Estimates, from a fitted model

Columns: ML-estimated Young's modulus [GPa]; ML-estimated characteristic Debye temperature [kelvin]; ML-estimated compression modulus [GPa]
Si3GeTe4 is 40.7, 201, 29.8
Co0.79Pb2.21 intermetallic is 56, 145, 60
Au0.92B0.08 (gold boride) is 70, 147, 156
Fe0.98Ni0.02 intermetallic is 200, 459, 157
Ba3Nb2C3O2 is 99, 275, 81
NaMnO4 is 29.1, 287, 24.3
Er0.01Zr0.99 is 98, 279, 93
RbTa4N7 (rubidium tantalum nitride) is 210, 354, 150
CaCu3Sn4O12 (calcium copper tin oxide) is 233, 549, 199
Sm2CaGa2O7 is 179, 481, 153
Au0.8Eu0.2 intermetallic (space group P63/mmc) is 70, 151, 97
Lu2SrAl2O7 (lutetium strontium aluminum oxide) is 269, 552, 188
CaCdSi (calcium cadmium silicide) is 97, 344, 60
SrZn3Ti4O12 (strontium zinc titanium oxide) is 247, 589, 193
ScC0.04Mo0.96 (space group Fm-3m) is 115, 306, 120
Ca5Mn6Fe2 intermetallic is 62, 286, 48.2
Ca2YPO6 is 165, 562, 132
CaAl3Pt is 119, 342, 89
Mo3As4 (molybdenum arsenide) is 196, 377, 135
Li2Ge4H7O6 is 32.1, 310, 20.6
Ge4C is 166, 439, 103
Cr0.11Ni0.89 is 237, 467, 194
Ce0.97Sm0.03B6 is 278, 669, 173
As2CuCe is 110, 269, 86